Calculated results with some random noise added

polar orthorhombic HfO2, O vacancy paired with the O vacancy
functional: approximate HSE06
thermodynamic charge transition level (-2/-4) from the valence band: 5.49 eV